Estimates, from a fitted model

# ML-estimated refraction index; ML-estimated total thermal conductivity [W/(m K)]; ML-estimated average volume per atom [Å³]
Sb2Cr4O9: 2.31 4.00 11.9
Ba3GeBr2: 2.41 0.80 39
Li4Hf2TiC4O16 (C2/c): 1.83 2.57 10.5
Cs2BeF4: 1.43 1.01 19.8
Ca0.342Cd0.038Sr0.31Ba0.31F2: 1.46 1.69 15.9
Mn3Li2Cs2F10: 1.48 1.44 14.7
EuRb3P2O8 (P21/m): 1.64 2.42 15.7
Cu0.99Ga0.01O: 2.83 6.9 10.5
Rb2H2SeBr4O2: 1.74 0.53 25
In6Te10Bi: 3.45 0.57 35
ordered Ba0.5Ca0.5NaVO4 (P-3m1): 1.82 2.48 14.5
InRb2H2Cl5O (Pnma): 1.59 0.60 24
V3Sr5O12I: 1.90 1.65 16.2
CrI3O9: 2.10 1.78 14.5
Na6Si2W3O16: 1.76 1.63 12.9
Sr3N2: 2.64 2.41 23
K2BaC2O6: 1.59 1.36 15.3
GaBi0.98Fe0.02O3: 2.27 2.38 13.7
Mg0.42Zn0.58O (P63mc): 1.81 18.9 11.8
Tb2SiI2 (R-3m): 2.69 1.55 32
Sr3AlY3O9: 1.89 1.84 14.5
TiGeO4: 2.31 4.97 10.1
TlRbCl4: 1.67 0.70 32
Y2Sb6Te5O28: 2.00 2.00 13.9